compound	space group	system	method	remark	result
amorphous H53Zr47 oxide	-	-	ML-r2SCAN+rVV10	a learned potential made the glass	density 4.71 g/cm3
amorphous SiO2–HfO2 dielectric stack incorporating a layer of Sr–Sm–O with cation fractions of 75% Sr and 25% Sm	-	-	ML-r²SCAN	a learned potential made the glass; this method failed a lab check; the HfO2 is largely crystalline	ΔV_T -1.026 V
Hf3Zr3CoIrC8	Cmmm	-	ML-r²SCAN	-	elastic shear modulus 168 GPa
body-centered cubic Zn	-	dilute Sc impurity	ML-r²SCAN	-	heat of solution ΔH_sol from the pure element -1.00 eV
Ba1 Cu1 La1 Se1 Te2	Cmcm, #63	-	ML-r2SCAN+rVV10	-	effective mass of holes 0.79 mₑ
Bi4 Co1 Cr3 O12	Pmm2, #25	-	ML-r2SCAN+U	-	bulk modulus B 137 GPa
CoTi–a-HfO2 interface, interfacial oxygen 4.5 nm⁻²	-	-	ML-r²SCAN	a learned potential made the glass; this method failed a lab check	effective work function 3.87 eV
film of MgAu(111) on LaCuO2(01-12)	-	-	ML-r2SCAN+rVV10 with HSE06 band edges	this method failed a lab check	electron Schottky barrier 1.19 eV